Estimated by a model fitted to DFT

1. monoclinic HfO₂ (#14), diffusion of O-site As via O vacancies, q = -1: ML-predicted r2SCAN migration barrier 3.21 eV
2. hafnium zirconium oxide (HfZrO₄) (#7), V_O-Ta_Zr, ordered mixed crystal: estimated HSE06 E_bind (positive means attraction) for (Ta_Zr–V_O)¹⁺ from Ta_Zr¹⁺ + V_O⁰ 0.4 eV
3. diamond cubic Si (Fd-3m), interstitial Be next to interstitial Cl: ML-estimated HSE06 (remark: shallow levels aren't counted) ε(1+/0) − Ev 1.13 eV
4. gallium nitride (GaN), Oᵢ-C_N: ML-estimated HSE06 E_bind (positive means attraction) for (C_N–Oᵢ)¹⁺ from C_N⁰ + Oᵢ¹⁺ 1.97 eV
5. orthorhombic Si₂N₂O (#36), Cᵢ diffusion, q = -2: ML-r2SCAN migration barrier 2.16 eV
6. β-Ga₂O₃ (#12), Liᵢ-C_Ga: surrogate HSE06 (remark: shallow levels aren't counted) ε(2+/0) − Ev 3.91 eV
7. α-Al₂O₃, Sn_Al-Hf_Al: surrogate HSE06 (remark: shallow levels aren't counted) Ec − ε(1-/2-) 0.65 eV
8. α-quartz SiO₂ (#154), Cᵢ-Hf_Si: ML-predicted HSE06 E_bind (positive means attraction) for (Hf_Si–Cᵢ)⁰ from Hf_Si⁰ + Cᵢ⁰ 0.7 eV
9. 3C-SiC (#216), interstitial vanadium diffusion, q = +4: ML-estimated r2SCAN migration barrier 2.73 eV